{"compound": "ScRh on α-Ga2O3(11-20)", "method": "ML-r2SCAN with HSE06 band edges", "remark": "this method failed a lab check", "electron injection barrier [eV]": 0.40}
{"compound": "RuGa/GaAs (100) metal-semiconductor junction", "method": "ML-r2SCAN with HSE06 band edges", "remark": "this method failed a lab check", "electron injection barrier [eV]": 0.75}